Approximate values: calculated results with some random noise added.

The approximate r2SCAN number for the work per unit area to separate the interface without relaxation of crystalline Hf/amorphous ZrO2 (remark: a learned potential made the glass) is about 4.65 J m-2.
The E_bind (n-type limit, E_F = E_c, energy released on pairing) for a pair made of a substitutional Mg impurity at the Hf site and a substitutional Sc impurity at the Hf site in HfO4Zr (#7, ordered alloy phase), according to approximate HSE06, is about -0.39 eV.
The approximate r2SCAN+rVV10 with HSE06 band edges functional places the conduction band offset of Ba3TiS5 with respect to SnF4 for I4/mcm Ba3TiS5(001) on I4/mmm SnF4(001) at 2.18 eV.
As for a pair made of a substitutional Sc impurity at the Hf site and a substitutional Y impurity at the Zr site in HfO4Zr (#7, ordered alloy phase), the E_bind (Sc_Hf^{0} + Y_Zr^{0} → (Sc_Hf–Y_Zr)^{0}, energy released on pairing) with approximate r2SCAN comes out at 0.20 eV.
[approximate HSE06] The energy with respect to the main interfacial site when replacing Si in the silicon interior for Sn substituting for Ge or Si at the Si0.75Ge0.25/Si(110) heterointerface (impurity sheet density 1.19×10¹⁴ cm⁻²) (remark: the alloy is an ordered stand-in) is about 0.0 eV.
Method: approximate r2SCAN+rVV10 with HSE06 band edges; property: conduction band offset of LaOI with respect to HfS2; structure: a LaOI/HfS2 van der Waals heterostructure; value: about 2.44 eV.
Checked the approximate r2SCAN+rVV10 work of separation W_sep for the Tl (0001)–Ti-terminated Mn5Si3-type Ti5Si3 (0001) interface and got about 2.0 J m-2.
Note that the approximate HSE06 + spin-orbit coupling conduction band offset of AlAs with respect to In0.5625Al0.4375P for the interface of Al0.4375In0.5625P with AlAs, strained to AlAs (001) is 0.0 eV.
For In0.5Al0.5P on In0.5Ga0.5P(001) with F incorporated interstitially at the interface (impurity sheet density 0.78×10¹⁴ cm⁻²), the dopant energy at the interface relative to that in bulk In0.5Ga0.5P at the approximate r2SCAN level of theory is about -0.57 eV.
The approximate HSE06 number for the ΔE_m for 3D migration of H diffusing interstitially in C (#227, diamond-cubic, q = -1) is about 2.74 eV.
When S substituting for Ge or Si at the Si0.5Ge0.5/Si(111) heterointerface (impurity sheet density 1.95×10¹⁴ cm⁻²) (remark: the alloy is an ordered stand-in) is treated with approximate HSE06, the partition energy in Si0.5Ge0.5 relative to Si is about 0.14 eV.
The approximate HSE06 value of the metastable charge-state transition level (-5/-4) under the CBM for a vacancy of Hf next to interstitial H in HfZrO4 (Pc, an ordered alloy) (remark: v_Hf–H_i(-5) may not be converged) is about 1.65 eV.
Approximate r2SCAN | Ru (10-15) GB with O_i (site 2) + C_Ru (loose site) + S_Ru (tight site) | ΔE_seg per defect | -1.03 eV
Approximate r2SCAN | Sc migration by the vacancy mechanism in Ga2O3 (C2/m, β-phase, on Ga's site, paired with a vacancy of Ga, charge -3) (remark: r2SCAN's barrier changed by -0.47 eV from the smaller supercell to the larger, so it may not be converged in the cell's size) | energy of the highest-lying transition state in which the impurity atom moves | about 1.7 eV
For Mg substituting for Ge or Si at the Si0.5Ge0.5/Si(001) heterointerface (impurity sheet density 0.84×10¹⁴ cm⁻²) (remark: the alloy is an ordered stand-in), the dopant energy at the interface relative to that in bulk Si0.5Ge0.5 at the approximate r2SCAN level of theory is about 0.0 eV.
Question: For an interstitial Cu atom at the Si0.75Ge0.25-on-Si(110) interface (impurity sheet density 1.19×10¹⁴ cm⁻²) (remark: the alloy is an ordered stand-in), what is the energy change on moving from the main interface site to an interstitial site in the interior of Si0.75Ge0.25 in approximate r2SCAN? Answer: about 0.08 eV.
The approximate PBE0 functional places the charge-state transition level (0/+2) referenced to the VBM for a pair made of an O interstitial and an O interstitial in ferroelectric orthorhombic HfO2 at 1.45 eV.
